# Predictions of a model fitted to DFT for possibly hypothetical materials

[ML-DFT-r2SCAN] a-Co7Al2P (remark: a learned potential made the glass): dens. = 7.21 g/cc
[ML-r²SCAN+rVV10] amorphous Zn57B23Ag13In7 oxide (remark: a learned potential made the glass): dens. = 5.28 g/cc
[ML-r²SCAN+rVV10] melt-quenched amorphous indium zirconium germanium oxide (Zr/(In+Zr+Ge) = 0.31, Ge/(In+Zr+Ge) = 0.28) (remark: a learned potential made the glass): dens. = 5.71 g/cc
[ML-r²SCAN+rVV10] melt-quenched amorphous As-Se-Si-Sb (29 at.% Se, 11 at.% Si and 9 at.% Sb, balance As) (remark: a learned potential made the glass): dens. = 4.44 g/cc
[ML-r²SCAN+rVV10] melt-quenched amorphous Hf-Te-O (cation ratio Hf:Te = 81:19) (remark: a learned potential made the glass): dens. = 8.48 g/cc
[ML-r²SCAN+rVV10] melt-quenched amorphous aluminum hafnium silicon titanium oxide (Hf/(Al+Hf+Si+Ti) = 0.25, Si/(Al+Hf+Si+Ti) = 0.12, Ti/(Al+Hf+Si+Ti) = 0.09) (remark: a learned potential made the glass): dens. = 5.00 g/cc
[ML-DFT-r2SCAN] amorphous Fe57Ta15B28 (remark: a learned potential made the glass): dens. = 9.51 g/cc
[ML-DFT-r2SCAN] a-Cr3Zr (remark: a learned potential made the glass): dens. = 6.43 g/cc
[ML-r²SCAN+rVV10] amorphous Ta77Ag12Si11 oxide (remark: a learned potential made the glass): dens. = 7.12 g/cc
[ML-r²SCAN+rVV10] amorphous W65Si35 oxide (remark: a learned potential made the glass): dens. = 4.47 g/cc
[ML-r²SCAN+rVV10] melt-quenched amorphous GaTaON (30.8 at.% Ga, 9.7 at.% Ta, 37.5 at.% O and 22 at.% N) (remark: a learned potential made the glass): dens. = 6.37 g/cc
[ML-r²SCAN+rVV10] melt-quenched amorphous hafnium yttrium oxide (Hf0.89Y0.11O1.945) (remark: a learned potential made the glass): dens. = 9.08 g/cc